Surrogate-model predictions for possibly hypothetical materials

When Cs3As4OBr2Cl4F7 (P1, #1) is calculated with ML-HSE06 hybrid DFT, the estimated E_gap is 4.88 eV. When Bi2MoO6 (Cmc21, #36) is calculated with ML-HSE06 hybrid DFT, the estimated E_gap is 3.06 eV.